# Estimates from a network trained on simulations for real and hypothetical materials (not simulated directly)

ML-DFT (r2SCAN) run on SrZn2MoN4 (space group P3121) finished: ion-clamped dielectric constant = 6.58
ML-DFT (r2SCAN) run on LiTa13O33 (lithium tantalum oxide) (space group C2/m) finished: electronic part of the relative permittivity at the r²SCAN level = 4.65
ML-DFT (r2SCAN) run on PbAu2SnSe4 (lead gold tin selenide) (space group C2221) finished: ion-clamped dielectric constant = 10.7
ML-DFT (r2SCAN) run on AlNSBr3 (space group P21/c) finished: electronic part of the relative permittivity at the r²SCAN level = 3.33
ML-DFT (r2SCAN) run on LaYTa14O38 (lanthanum yttrium tantalum oxide) (space group Pnma) finished: electronic part of the relative permittivity at the r²SCAN level = 5.03
ML-DFT (r2SCAN) run on MgReF6 (space group R-3) finished: ion-clamped dielectric constant = 2.29
ML-DFT (r2SCAN) run on LiBiTe2 (lithium bismuth telluride) (space group Fd-3m) finished: ion-clamped dielectric constant = 14.2
ML-r2SCAN and r2SCAN+rVV10 run on MgLaAgS3 (magnesium lanthanum silver sulfide) (space group Cmcm) finished: ion-clamped dielectric constant = 6.32
ML-DFT (r2SCAN) run on Sr3La6Be5Ga6O26 (space group P1) finished: electronic part of the relative permittivity at the r²SCAN level = 4.13
ML-DFT (r2SCAN) run on ZnSnN2 (zinc tin nitride) (space group Cm) finished: electronic part of the relative permittivity at the r²SCAN level = 8.4
ML-r2SCAN and HSE06 run on Lu8MgZn3S16 (space group Cc) finished: ion-clamped dielectric constant = 5.37
ML-hybrid DFT (HSE06) run on SrMnCo2S4O16 (space group P21) finished: ion-clamped dielectric constant = 2.68
ML-DFT (r2SCAN) run on La(HCO2)3 (space group R3m) finished: ion-clamped dielectric constant = 2.88
ML-DFT (r2SCAN) run on C22H32S4 (space group P-42m) finished: electronic part of the relative permittivity at the r²SCAN level = 2.82
ML-hybrid DFT (HSE06) run on LaPaSe4 (space group P4/mmm) finished: ion-clamped dielectric constant = 10.2
ML-hybrid DFT (HSE06) run on ThBeRh7C7N16 (space group Fdd2) finished: ion-clamped dielectric constant = 7.10
ML-DFT (r2SCAN) run on CuNbF8 (copper niobium fluoride) (space group P2/c) finished: ion-clamped dielectric constant = 2.97
ML-hybrid DFT (HSE06) run on K3YCl6 (potassium yttrium chloride) (space group P21/c) finished: ion-clamped dielectric constant = 2.44
ML-hybrid DFT (HSE06) run on CsInS3 (space group P21/c) finished: ion-clamped dielectric constant = 3.94
ML-DFT (r2SCAN) run on K4Al3Ge3Nb5O25 (space group P1) finished: ion-clamped dielectric constant = 3.58
ML-DFT (r2SCAN) run on KBaBiTeO6 (space group R3) finished: electronic part of the relative permittivity at the r²SCAN level = 4.80
ML-hybrid DFT (HSE06) run on GaAgGeTe2Se2 (space group P-1) finished: ion-clamped dielectric constant = 8.2
ML-hybrid DFT (HSE06) run on Ba2Nb2O7 (barium niobium oxide) (space group Cmc21) finished: ion-clamped dielectric constant = 4.22
ML-DFT (r2SCAN) run on HfGe4O10 (space group Pnnm) finished: electronic part of the relative permittivity at the r²SCAN level = 4.04
ML-HSEsol run on Cr2Sn2O7 (space group P-1) finished: ion-clamped dielectric constant = 4.42
ML-DFT (r2SCAN) run on SrAlIO6 (space group P-31c) finished: electronic part of the relative permittivity at the r²SCAN level = 3.09
ML-r2SCAN and r2SCAN+rVV10 run on CdGe2O4·3H2O (space group P-1) finished: ion-clamped dielectric constant = 2.93
ML-hybrid DFT (HSE06) run on Hf3O4H4 (space group Pmmn) finished: ion-clamped dielectric constant = 5.87
ML-DFT (r2SCAN) run on LaIrO3 (lanthanum iridium oxide) (space group Pnma) finished: ion-clamped dielectric constant = 8.3
ML-hybrid DFT (HSE06) run on SmLaO3 (samarium lanthanum oxide) (space group C2/c) finished: ion-clamped dielectric constant = 3.81
ML-hybrid DFT (HSE06) run on Sc12Zn5Fe8Ni5O40 (space group R3m) finished: ion-clamped dielectric constant = 4.36
ML-DFT (r2SCAN) run on Li7MgTiNb7N16 (space group P63/mmc) finished: electronic part of the relative permittivity at the r²SCAN level = 10.2